Surrogate-model predictions for possibly hypothetical materials (not calculations):

With ML-r²SCAN and r²SCAN+rVV10, we obtain for C₈H₈BrNO (P-1) a static dielectric constant ε0 of 4.08.
With ML-HSE06, we obtain for NaLuO2 (R-3m) a static dielectric constant ε0 of 13.3.
With ML-r²SCAN+U, with HSE06's ε∞, we obtain for NiPtRhIrO₆ (R3) a static dielectric constant ε0 of 12.1.
Calculations on Li₂HP₃O₉ (P1) with ML-r2SCAN yield a static dielectric constant ε0 of 5.10.
With ML-r²SCAN+U and HSE06, we obtain for BaMnTeSe₆ (P312) a static dielectric constant ε0 of 17.2.
Calculations on SiCr₂O₄ (P-62m) with ML-r²SCAN+U and HSE06 yield a static dielectric constant ε0 of 8.7.
With ML-r²SCAN and r²SCAN+rVV10, we obtain for CaMgHg6Te4S4 (P-43m) a static dielectric constant ε0 of 17.8.
Calculations on MnH₂CPO₆ (C2/m) with ML-r²SCAN+U and HSE06 yield a static dielectric constant ε0 of 5.91.